Machine-learning estimates, not calculations

Crystal	Space group	Case	Theory	Remark	Result
CSi	P6_3mc, hexagonal	interstitial Cr diffusion, 4H, triply positive	estimated r²SCAN	-	migration barrier 3.02 eV
α-quartz O2Si	-	complex formed by vanadium in an interstitial position and a Si vacancy	ML-estimated HSE06	-	pair binding energy (isolated defects minus complex) for neutral pair from neutral constituents 7.43 eV
c-Si	-	complex formed by a Si self-interstitial and Mn in an interstitial position (Si(i)–Mn(i))	surrogate HSE06	-	pair binding energy (isolated defects minus complex) for Fermi level at the valence band maximum 0.58 eV
monoclinic O2Zr	-	complex formed by Sc incorporated on the Zr sublattice and In incorporated on the Zr sublattice (Sc(Zr)–In(Zr))	ML-estimated HSE06	-	pair binding energy (isolated defects minus complex) for In(Zr) (q = -1) + Sc(Zr) (q = -1) ⇌ (In(Zr)–Sc(Zr)) (q = -2) -0.14 eV
monoclinic HfO2	-	complex formed by C in an interstitial position and Sn incorporated on the Hf sublattice (C(i)–Sn(Hf))	surrogate HSE06	shallow levels aren't counted	E(+4/+2) - E_VBM 2.67 eV
cubic InP	F-43m, cubic	complex formed by Cr in an interstitial position and O incorporated on the P sublattice (Cr(i)–O(P))	ML-estimated HSE06	shallow levels aren't counted	E_CBM - E(+1/0) 0.28 eV
theta-Al2O3	-	complex formed by H in an interstitial position and Ta incorporated on the Al sublattice (H(i)–Ta(Al))	ML-HSE06	-	pair binding energy (isolated defects minus complex) for neutral pair from neutral constituents 3.49 eV
2H-MoS2	-	complex formed by Ti incorporated on the Mo sublattice and Sr incorporated on the Mo sublattice (Ti(Mo)–Sr(Mo))	surrogate HSE06	-	pair binding energy (isolated defects minus complex) for neutral pair from neutral constituents 0.98 eV
wurtzite GaN	P6_3mc, hexagonal	complex formed by Mn in an interstitial position and Li in an interstitial position (Mn(i)–Li(i))	ML-estimated HSE06	-	pair binding energy (isolated defects minus complex) for Li(i) (q = +1) + Mn(i) (q = 0) ⇌ (Li(i)–Mn(i)) (q = +1) 0.27 eV
In2O3	Ia-3	Ni migration by the vacancy mechanism, bixbyite, on In's site, paired with a vacancy of In, charge -3	ML-r²SCAN	-	migration barrier 1.98 eV
Ga2O3	C2/m, monoclinic	interstitial Cd diffusion, β-phase, doubly positive	ML-HSE06	-	migration barrier 0.63 eV
ordered Hf0.5Zr0.5O2	Pc, monoclinic	complex formed by Sr incorporated on the Hf sublattice and In incorporated on the Hf sublattice (Sr(Hf)–In(Hf)), alloy in an ordered configuration	estimated HSE06	shallow levels aren't counted	E(+1/0) - E_VBM 0.61 eV